Ga₄Si₃O₁₂ (Pmma)
functional: ML-HSE06
formation energy: -2.34 eV per atom